Estimated by a model fitted to DFT

A defect pair of an As-on-B antisite and O substituting for As (AsB–OAs) in c-BAs was studied in surrogate DFT-HSE06 (remark: shallow levels aren't counted), where its transition level above valence band (+1/0) equals 1.39 eV.